Estimates, from a fitted model

Bear in mind that Sr0.175Mn0.2184Cd0.0546Pb0.552F2 has an ML-estimated optical refractive index of 1.66.

Bear in mind that Sn3B2O6 (space group Pnnm) has an ML-estimated optical refractive index of 2.12.

Bear in mind that Rb2SrCl4(H2O)2 has an ML-estimated optical refractive index of 1.47.